Surrogate-model predictions for materials that may not exist (not simulated directly).

Compound  Space group  Theory  Transverse sound speed [km/s]
C12H8FeN2  P21/m  ML-r2SCAN+rVV10  2.2